These calculated values have been blurred a little, so none is exact

{"formula": "cubic scandia", "sg": "Ia-3, no. 206", "case": "V_{O}-N_{O} pair", "xc": "approximate DFT-HSE06", "remark": "N_O–v_O(+6) may not be converged", "complex binding energy ((N_{O}-V_{O})⁶⁺ formed from N_{O}⁴⁺ + V_{O}²⁺, > 0 is attractive) [eV]": -1.55}
{"formula": "cubic diamond (carbon)", "case": "H_{i}-Be_{C} pair", "xc": "approximate DFT-HSE06", "complex binding energy (neutral pair from neutral constituents, > 0 is attractive) [eV]": 4.45}
{"formula": "wurtzite gallium nitride", "sg": "P6_3mc, no. 186", "case": "F_{i}-Fe_{Ga} pair", "xc": "approximate DFT-HSE06", "remark": "Fe_Ga–F_i(+1) can rearrange into a lower defect; Fe_Ga–F_i can rearrange into a lower defect; F_i can rearrange into a lower defect", "complex binding energy ((Fe_{Ga}-F_{i})⁺ formed from Fe_{Ga}⁰ + F_{i}⁺, > 0 is attractive) [eV]": -0.12}
{"formula": "Cu2O (copper(I) oxide)", "sg": "Pn-3m, no. 224", "case": "V_{Cu}-Cl_{O} pair", "xc": "approximate DFT-HSE06", "complex binding energy ((Cl_{O}-V_{Cu})⁰ formed from Cl_{O}⁺ + V_{Cu}⁻, > 0 is attractive) [eV]": 1.89}
{"formula": "quartz (silica)", "sg": "P3_221, no. 154", "case": "O_{i}-H_{i} pair", "xc": "approximate DFT-HSE06", "complex binding energy ((H_{i}-O_{i})⁰ formed from H_{i}⁺ + O_{i}⁻, > 0 is attractive) [eV]": 2.47}
{"formula": "diamond cubic silicon", "case": "H_{i}-Au_{Si} pair", "xc": "approximate DFT-HSE06", "complex binding energy ((Au_{Si}-H_{i})⁺ formed from Au_{Si}⁰ + H_{i}⁺, > 0 is attractive) [eV]": 0.72}
{"formula": "monoclinic hafnia", "sg": "P2_1/c, no. 14", "case": "H_{i}-Ta_{Hf} pair", "xc": "approximate DFT-HSE06", "complex binding energy ((Ta_{Hf}-H_{i})²⁻ formed from Ta_{Hf}⁻ + H_{i}⁻, > 0 is attractive) [eV]": -0.46}
{"formula": "baddeleyite (zirconium dioxide)", "case": "Sc_{Zr}-N_{O} pair", "xc": "approximate DFT-HSE06", "remark": "the host may rearrange around N_O–Sc_Zr(+3)", "complex binding energy ((N_{O}-Sc_{Zr})³⁺ formed from N_{O}⁴⁺ + Sc_{Zr}⁻, > 0 is attractive) [eV]": 1.05}
{"formula": "2H-molybdenum disulphide", "sg": "P6_3/mmc, no. 194", "case": "V_{Mo}-W_{Mo} pair", "xc": "approximate DFT-HSE06", "remark": "W_Mo–v_Mo(-3) may not be converged; v_Mo(-3) may not be converged", "complex binding energy (Fermi level at the conduction band minimum, > 0 is attractive) [eV]": 0.15}
{"formula": "alpha-Al2O3", "sg": "R-3c", "case": "Hf on Al's site next to Si on Al's site", "xc": "approximate DFT-HSE06", "remark": "Hf_Al–Si_Al(-4) can rearrange into a lower defect; some electrons of Hf_Al–Si_Al(-4) may be the host's own; some electrons of Hf_Al(-2) may be the host's own; some electrons of Si_Al(-3) may be the host's own", "complex binding energy (Fermi level at the conduction band minimum, > 0 is attractive) [eV]": 2.1}
{"formula": "cubic indium(III) oxide", "case": "W_{In}-C_{O} pair", "xc": "approximate DFT-HSE06", "remark": "the host may rearrange around C_O–W_In(+8); C_O–W_In(+8) may not be converged; C_O(+5) may not be converged; a level of C_O–W_In may be missing", "complex binding energy ((C_{O}-W_{In})⁸⁺ formed from C_{O}⁵⁺ + W_{In}³⁺, > 0 is attractive) [eV]": -4.94}
{"formula": "wurtzite AlN", "sg": "P63mc", "case": "Sc on Al's site next to a vacancy of Al", "xc": "approximate DFT-HSE06", "remark": "Sc_Al–v_Al can rearrange into a lower defect; v_Al can rearrange into a lower defect", "complex binding energy ((Sc_{Al}-V_{Al})⁰ formed from Sc_{Al}⁰ + V_{Al}⁰, > 0 is attractive) [eV]": -0.51}
{"formula": "HfSiO4", "sg": "I41/amd", "case": "Ti on Hf's site next to interstitial H", "xc": "approximate DFT-HSE06", "complex binding energy (Fermi level at the conduction band minimum, > 0 is attractive) [eV]": -0.56}
{"formula": "wurtzite zinc oxide", "case": "Sn_{Zn}-Ga_{Zn} pair", "xc": "approximate DFT-HSE06", "complex binding energy ((Ga_{Zn}-Sn_{Zn})³⁺ formed from Ga_{Zn}⁺ + Sn_{Zn}²⁺, > 0 is attractive) [eV]": -1.1}
{"formula": "4H-SiC", "sg": "P63mc", "case": "Al on Si's site next to C on Si's site", "xc": "approximate DFT-HSE06", "complex binding energy ((Al_{Si}-C_{Si})⁰ formed from Al_{Si}⁰ + C_{Si}⁰, > 0 is attractive) [eV]": 0.14}
{"formula": "InGaZnO4 (IGZO)", "sg": "P2/m, no. 10", "case": "Si_{Ga}-N_{O} pair, ordered alloy structure", "xc": "approximate DFT-HSE06", "complex binding energy ((N_{O}-Si_{Ga})²⁺ formed from N_{O}⁺ + Si_{Ga}⁺, > 0 is attractive) [eV]": 0.39}
{"formula": "zinc-blende GaAs", "sg": "F-43m", "case": "Si on Ga's site next to a vacancy of As", "xc": "approximate DFT-HSE06", "remark": "Si_Ga–v_As can rearrange into a lower defect; v_As can rearrange into a lower defect", "complex binding energy (neutral pair from neutral constituents, > 0 is attractive) [eV]": 1.04}
{"formula": "monoclinic gallium(III) oxide", "case": "H_{i}-V_{Ga} pair", "xc": "approximate DFT-HSE06", "remark": "v_Ga–H_i(+2) can rearrange into a lower defect; the host may rearrange around v_Ga–H_i(+2); v_Ga–H_i can rearrange into a lower defect; v_Ga(+2) can rearrange into a lower defect; the host may rearrange around v_Ga(+2); v_Ga can rearrange into a lower defect", "complex binding energy (Fermi level at the host's own trapped hole's level, > 0 is attractive) [eV]": 1.03}
{"formula": "HfZrO4 (HZO)", "sg": "Pc, no. 7", "case": "Y_{Zr}-W_{Hf} pair, ordered alloy structure", "xc": "approximate DFT-HSE06", "remark": "some electrons of W_Hf–Y_Zr(-4) may be the host's own; some electrons of W_Hf(-3) may be the host's own", "complex binding energy ((W_{Hf}-Y_{Zr})⁴⁻ formed from W_{Hf}³⁻ + Y_{Zr}⁻, > 0 is attractive) [eV]": -0.38}